Calculated results with some random noise added

approximate HSE06 gives a complex of a Cl_O substitution and a Hf_Al substitution in α-Al2O3 a +2/+1 thermodynamic level (from VBM) of 5.86 eV. approximate HSE06 predicts that a H atom at an interstitial site in m-HfO2 has a E_C − ε(+1/-1) of 1.24 eV.